Estimated by a model fitted to DFT

We ran surrogate r2SCAN+rVV10 on Fm-3m Au(110) on I41/amd Mo2N(100) and found that its work of separation (WoS) is 2.71 J/m2.